Surrogate-model predictions for real and hypothetical materials (not simulated directly).

1. ErS₂NO₈ [C2/m]: ML-r2SCAN + spin-orbit coupling (remark: 4f levels left out) r2SCAN gap with the coupling 4.65 eV
2. SrSbS₂I [P2₁/m]: ML-r2SCAN + spin-orbit coupling r2SCAN gap with the coupling 1.95 eV